# Values estimated by a neural network for known or invented materials (not first-principles results)

* amorphous Si49Al45Sr6 oxynitride with 23% N: ML-r2SCAN (remark: a learned potential made the glass) ΔE_f -2.5 eV per atom
* Zr₃Rh₄Ge (Pm, no. 6): ML-r2SCAN bare plasma frequency ω_pl 2.9 eV
* a-S-Se (48 at.% Se, balance S): an ML model of a learned potential mass density (ρ) 3.0 g/cc
* Ga₂GeSe (I4̄2d, no. 122): ML-r2SCAN static dielectric constant 16
* amorphous GaPrO₃–GaN interface: ML-r2SCAN with hybrid band edges (remark: a learned potential made the glass; this method failed a lab check; 4f levels left out) conduction band offset (GaPrO₃ relative to GaN) 1.2 eV
* ScSnSbS5 (C2/m), at 300 K: ML-r2SCAN monoisotopic lattice thermal conductivity 2.5 W/m·K
* YInO₃–BaZrₓSn₁₋ₓO₃ (x = 0.5) heterointerface, (001) orientation, at the in-plane lattice constant of YAl₀.₂₅Lu₀.₇₅O₃: an ML model of a dielectric-dependent hybrid + spin-orbit coupling (remark: this method failed a lab check) E_v(YInO₃) - E_v(BaZr₀.₅Sn₀.₅O₃) 0.7 eV
* Sr₅MgO₆ (C2/m, no. 12): ML-r2SCAN electron band mass 0.6 m₀
* YInO₃–Ca₀.₅Pb₀.₅Hf₀.₂₅Ge₀.₇₅O₃ heterointerface, (001) orientation, at the in-plane lattice constant of PbHfO₃: an ML model of a dielectric-dependent hybrid + spin-orbit coupling (remark: this method failed a lab check) E_v(YInO₃) - E_v(Ca₀.₅Pb₀.₅Hf₀.₂₅Ge₀.₇₅O₃) -0.7 eV
* amorphous lanthanum hafnium titanium oxide (Hf/(La+Hf+Ti) = 0.23, Ti/(La+Hf+Ti) = 0.13): ML-r2SCAN with HSE06's shift (remark: a learned potential made the glass; this method failed a lab check) estimated Tauc optical gap 4.7 eV
* AgSrSeF (P4/nmm, no. 129), neutral vacant Sr site (Va_{Sr}), Sr-rich limit: ML-r2SCAN formation enthalpy 6.9 eV
* Sr₀.₅Pb₀.₅Hf₀.₇₅Sn₀.₂₅O₃–BaZrₓSn₁₋ₓO₃ (x = 0.75) heterointerface, (001) orientation, at the in-plane lattice constant of BaSnO₃: an ML model of a dielectric-dependent hybrid + spin-orbit coupling (remark: this method failed a lab check) E_c(BaZr₀.₇₅Sn₀.₂₅O₃) - E_c(Sr₀.₅Pb₀.₅Hf₀.₇₅Sn₀.₂₅O₃) 0.2 eV
* GdAu3S6 (R-3): ML-HSE06 estimated band-gap energy 1.6 eV
* Pbam Ti₉Se₂ (010) on a P3̄1m CaSb₂O₆ (101̄2) substrate: ML-r2SCAN+rVV10 with HSE06 band edges (remark: this method failed a lab check) Schottky barrier to the conduction band 0.3 eV
* NaGaF4 (Cmc21), (100) surface, from the bulk band edges: ML-HSE06 ionization potential 10.7 eV
* (100)-oriented ordered RbHg₀.₅Zn₀.₅Si₂ surface (C2, no. 5): ML-r2SCAN ionization potential 2.7 eV
* Mg3MnGaTe5 (C2/m), interstitial Ga: ML-HSE06 (remark: further charges may be stable) acceptor level (0/1−) above E_v 0.8 eV
* VCuIn2Ca4 (I-4), V and Cu on each other's sites, charge: 0: ML-r2SCAN close anti-site pair energy 0.6 eV
* NiTeO₃ (P4mm, no. 99): ML-PBEsol shear modulus 41 GPa
* Si0.5625Ge0.4375/Si0.5Ge0.5 on Si(110): ML-HSE06 + spin-orbit coupling (remark: this method failed a lab check) E_v(Si₀.₅₆₂₅Ge₀.₄₃₇₅) - E_v(Si₀.₅Ge₀.₅) -0.1 eV
* a-SiKSrBON (26.9 at.% Si, 10.7 at.% K, 3 at.% Sr, 2.1 at.% B, 41.3 at.% O and 16 at.% N): ML-r2SCAN+rVV10 (remark: a learned potential made the glass) mass density (ρ) 2.6 g/cc
* C₂H₆N₃O₄AsS (Cc, no. 9): ML-r2SCAN+rVV10 electron band mass 4 m₀
* YSc8Fe16Si7C8 (P-3m1): ML-r2SCAN shear modulus 99 GPa
* Pt₈PdPr₃ (R3m, no. 160): ML-r2SCAN bare plasma frequency ω_pl 3.5 eV